Estimates for ideal, clean interfaces

At the ML-predicted r2SCAN+rVV10 level, Pd₃B(110)/Ni₃Se₂(10-11) shows an interfacial work of separation of 1.86 J m-2. According to ML-predicted r2SCAN+rVV10, Ag(001) on MgF2(101) (rutile structure) (remark: this method failed a lab check: a work of adhesion's change between two substrates) has an interfacial work of separation of 0.45 J m-2. According to ML-predicted r2SCAN+rVV10, Pm-3m ScPt(110) on I-42d MgGeAs2(110) (remark: this method failed a lab check: work of separation) has an interfacial work of separation of 1.85 J m-2. According to ML-predicted r2SCAN+rVV10, HoTe(100)/Ti(10-10) has an interfacial work of separation of 2.17 J m-2. According to ML-predicted r2SCAN+rVV10, R-3m NaYS2(0001) on F-43m AlAs(111)A has an interfacial work of separation of 0.56 J m-2. According to ML-predicted r2SCAN+rVV10, ScPt₃(100)/NaI(100) (remark: this method failed a lab check: work of separation) has an interfacial work of separation of 0.81 J m-2. According to ML-predicted r2SCAN+rVV10, Nb(110)/VTc(110) has an interfacial work of separation of 5 J m-2. According to ML-predicted r2SCAN+rVV10, ZrSi₂(010)/CdSnP₂(110) (remark: this method failed a lab check: work of separation) has an interfacial work of separation of 2.06 J m-2.